Machine-learning estimates, not calculations

crystal & system & theory & binding energy (positive if they attract) (Ca_Zr(0) + I_O(+3) → Ca_Zr–I_O(+3)) [eV] \\
\hline
baddeleyite (ZrO2) & complex of Ca at a Zr site and an I_O substitution & ML-HSE06 & 1.46 \\